Surrogate-model predictions

Compound; Space group; Case; Method; Remark; Result
β-Ga2O3; C2/m; first-neighbour pair formed by the Be-on-Ga substitution and one Mo atom in place of a host Ga atom; ML-predicted HSE06; -; pair binding energy (Be_Ga(-1) + Mo_Ga(+1) → Be_Ga–Mo_Ga(0)) 0.55 eV
theta-Al2O3; -; single Hf atom replacing Al next to substitutional Nb on the Al site; surrogate HSE06; shallow levels aren't counted; transition level above valence band (+1/0) 5.17 eV
monoclinic HfO2; -; Y on Hf's site next to a vacancy of Hf; ML-predicted HSE06; shallow levels aren't counted; ε(0/-1) − E_V 1.11 eV
β-Si3N4; -; Sn_Si-Fe_i pair; ML-HSE06; shallow levels aren't counted; 0/-1 charge-state transition energy above the VBM 3.92 eV